# ML estimates for possibly hypothetical materials

We ran ML-DFT-r2SCAN on ZrNi on BP(110) and found that its interfacial energy per unit area (γ_int) is 0.48 J m-2. We ran an ML model of a dielectric-dependent hybrid with spin–orbit coupling on a β-Ga1.75In0.25O3/β-AlGa0.5In0.5O3 heterostructure, (001) orientation, at the in-plane lattice constant of β-Al0.5In0.5GaO3 (remark: this method failed a lab check) and found that its valence band offset (β-In0.25Ga1.75O3 relative to β-AlIn0.5Ga0.5O3) is 0.07 eV. We ran ML-r2SCAN+rVV10 on a neutral Br vacancy in Ag2PaBr6 (P42/mnm) (Br-rich) and found that its formation energy E_f is 2.77 eV. We ran ML-r2SCAN+rVV10 with HSE06 band edges on substitutional F on the Se site in Se2W (P6_3/mmc, No. 194) (under the most favorable growth conditions for the defect) (remark: further charges may be stable) and found that its formation energy with the Fermi level at midgap is 1.92 eV. When a neutral vacancy on the Si sublattice in Ba2GaSi3V8 (Amm2, No. 38) (Si-rich) is calculated with ML-DFT-r2SCAN, the formation energy E_f is 3.41 eV. When GaGeSi6Zr4 (C222_1, No. 20) is calculated with ML-DFT-r2SCAN, the ωp is 4.10 eV. When the (Y_Si + Si_Y) defect complex in SiTiY (I4/mmm, No. 139) (charge: 0) is calculated with ML-DFT-r2SCAN, the formation energy of a pair of neighbouring anti-site defects is 4.42 eV. When Cd2GeAs4(100) (Pnma) on Cr(111) (Im-3m) is calculated with ML-r2SCAN+rVV10 (remark: this method failed a lab check), the work per unit area to separate the interface into two free surfaces is 2.80 J m-2.